According to ML-r2SCAN, a neutral Y vacancy in YRh3B2 [P6/mmm] (Y-rich) has a formation energy of 3.3 eV.
According to ML-r²SCAN with hybrid band edges, amorphous Al2Mg2O5 on 4H-SiC (remark: a learned potential made the glass; this method failed a lab check) has a conduction-band offset ΔE<sub>c</sub> (barrier for electrons) of 0.6 eV.